Estimated by a model fitted to DFT

bulk hexagonal BN, 1NN complex of Al occupying one B site with a single Cu interstitial | ML-predicted HSE06 | binding energy of the neutral pair: 1.67 eV